Estimates for ideal, clean interfaces

[ML-estimated r²SCAN+rVV10] cubic PbTe(110) covered by rhombohedral Ni3C(01-12) (remark: this method failed a lab check: work of separation): ideal work of separation = 1.96 J/m^2
[ML-estimated r²SCAN+rVV10] P21/m Pt6Si5(001) on R-3 ScCl3(0001) (remark: this method failed a lab check: work of separation): ideal work of separation = 0.33 J/m^2
[ML-estimated r²SCAN+rVV10] Pm-3m Ni3Ge(100) on I4/mmm Pt2Si(101): ideal work of separation = 3.8 J/m^2
[ML-estimated r²SCAN+rVV10] cubic FeCo(110) covered by orthorhombic Pt2Ge3(100): ideal work of separation = 3.35 J/m^2